Machine-learning estimates, not calculations

[ML-HSE06] monoclinic HfO2 (space group P21/c), As on O's site next to W on Hf's site (remark: shallow levels aren't counted): transition level above valence band (+7/+5) = 1.31 eV